Estimated by a model fitted to DFT

HfO2 (Pca21), As on Hf's site next to In on Hf's site; surrogate HSE; binding energy ((As_{Hf}-In_{Hf})⁰ formed from As_{Hf}⁺ + In_{Hf}⁻, positive means attraction): 0.39 eV